Machine-learning estimates for real and hypothetical materials (not calculations).

| Compound | Method | Remark | Valence offset (film less substrate) [eV] |
|---|---|---|---|
| Gd$_3$NbO$_7$ (100) covered by orthorhombic CaSnO$_3$ (100) | ML-r2SCAN+rVV10 with HSE06 band edges | 4f levels left out | -1.01 |